formula  space group  system  method  remark  result
CuMnP2O7  P-1  -  ML-r2SCAN+U  -  electron band mass 9.8 m_e
PdIrGeTe2  I-4, #82  -  ML-r2SCAN+rVV10  -  formation energy from the elements -0.27 eV per atom
amorphous Si54B27Ca19 oxide  -  -  ML-r2SCAN+rVV10  a learned potential made the glass  E_form -2.94 eV per atom
Ba3AgN  Pm-3m  -  ML-r²SCAN  -  K0 30.3 GPa
LaBO3  Cmcm, #63  point defect V_{O}  ML-r2SCAN with HSE06 band edges  further charges may be stable  (+1/0) CTL above the VBM 3.89 eV
amorphous Co56Al28Ta16  -  -  ML-r²SCAN  a learned potential made the glass; the modulus is about 15% above a fully relaxed glass's  Young modulus 164 GPa
Cu2Ga3Al3TeS9  P1, #1  (130) facet  ML-r²SCAN  -  surface energy σ 0.59 J/m2
MoCrTiRh  Pmmm, #47  -  ML-r²SCAN  -  estimated bandgap energy 0.00 eV
amorphous gallium-germanium-antimony-selenium (9 at.% Ga, 13 at.% Ge, 7 at.% Sb and 71 at.% Se)  -  -  ML-r2SCAN+D3  a learned potential made the glass  E_form -0.21 eV per atom
amorphous Zr51Nb49 oxide  -  -  ML-r2SCAN+rVV10  a learned potential made the glass  Young modulus 104 GPa
As in Cu at 800 K  -  -  ML-r²SCAN  -  grain boundary segregation free energy -0.58 eV
Fm-3m Pd(110) on Fm-3m PtIn2(111)  -  -  ML-r2SCAN+rVV10  this method failed a lab check  work of separation W_sep 3.15 J/m2